Surrogate-model predictions

crystal; case; theory; stabilization energy of the pair in Si_Hf(0) + Mn_i(+2) → Si_Hf–Mn_i(+2) [eV]
m-HfO2; nearest-neighbor pair of a Mn interstitial and a Si_Hf substitution; surrogate HSE06; 1.55